# Output of a DFT surrogate for known or invented materials (not first-principles results)

ML-r2SCAN predicts that tetragonal La1 Mn1 Pt1 Si2 (I-4m2, #119) has a log moment slope with log volume of 0.6.
ML-r2SCAN gives triclinic Au1 F5 Ni1 (P-1, #2) a log moment slope with log volume of 0.0.